# Output of a DFT surrogate

According to ML-DFT-r2SCAN, triclinic Zn4Ge8O23B2 (P1, #1) has a static dielectric constant κ of 6.0.
At the ML-r2SCAN and r2SCAN+rVV10 level, triclinic VAg2RbSe3S (P1, #1) shows a static dielectric constant κ of 9.
At the ML-r2SCAN+U and HSE06 level, Zn3CrIrO6 (C2/c) shows a static dielectric constant κ of 10.
According to ML-r2SCANh, tetragonal lead zirconium oxide PbZrO3 (I4/m, #87) has a static dielectric constant κ of 25.
According to ML-DFT-r2SCAN, rhombohedral titanium tantalum vanadium oxide Ti8TaV15O56 (R3, #146) has a static dielectric constant κ of 35.
According to ML-DFT-r2SCAN, triclinic MoCo2Mn2P2O14 (P-1, #2) has a static dielectric constant κ of 11.
At the ML-r2SCAN and r2SCAN+rVV10 level, orthorhombic ordered GeTe0.75S0.25 (Pmn21, #31) shows a static dielectric constant κ of 130.
According to ML-r2SCAN, with HSE06's ε∞, triclinic lutetium aluminum oxide Lu3AlO6 (P1, #1) has a static dielectric constant κ of 12.
According to ML-r2SCAN and r2SCAN+rVV10, orthorhombic Na2SiAs2 (Ibam, #72) has a static dielectric constant κ of 13.
According to ML-DFT-r2SCAN, orthorhombic Ga3BS6 (Pban, #50) has a static dielectric constant κ of 9.
According to ML-PBE0, rhombohedral magnesium actinium gallium oxide Mg8Ac15GaO32 (R-3m, #166) has a static dielectric constant κ of 25.
At the ML-DFT-r2SCAN level, triclinic BiVMg7Te5O4 (P-1, #2) shows a static dielectric constant κ of 21.
At the ML-r2SCAN and r2SCAN+rVV10 level, rhombohedral thallium neodymium sulfide TlNdS2 (R-3m, #166) shows a static dielectric constant κ of 22.
At the ML-DFT-r2SCAN level, tetragonal tin magnesium fluoride Sn2MgF6 (I4/mmm, #139) shows a static dielectric constant κ of 40.
According to ML-r2SCAN+rVV10, with HSE06's ε∞, monoclinic FeSbO4 (P21/c, #14) has a static dielectric constant κ of 16.
At the ML-DFT-r2SCAN level, orthorhombic rubidium samarium molybdenum oxide RbSmMo2O8 (Pccm, #49) shows a static dielectric constant κ of 9.
According to ML-r2SCAN and r2SCAN+rVV10, monoclinic NbRb3PoSe3 (C2, #5) has a static dielectric constant κ of 7.
At the ML-r2SCAN+U and HSE06 level, CuZnGe4O10 (P42/nbc) shows a static dielectric constant κ of 9.
At the ML-DFT-r2SCAN level, orthorhombic lithium thallium magnesium oxide LiTlMg6O8 (Imm2, #44) shows a static dielectric constant κ of 15.
At the ML-r2SCAN+U and HSE06 level, tetragonal copper cobalt iron oxide CuCoFe4O8 (P-42m, #111) shows a static dielectric constant κ of 15.
According to ML-DFT-r2SCAN, orthorhombic BeB4O7 (Pmn21, #31) has a static dielectric constant κ of 7.
At the ML-DFT-r2SCAN level, tetragonal calcium plutonium hafnium fluoride CaPuHf3F18 (P-4m2, #115) shows a static dielectric constant κ of 9.
According to ML-r2SCAN+U, monoclinic sodium copper titanium oxide Na5Cu3Ti4O12 (C2/m, #12) has a static dielectric constant κ of 20.
At the ML-DFT-r2SCAN level, tetragonal Ba2SrC5 (I4/mmm, #139) shows a static dielectric constant κ of 19.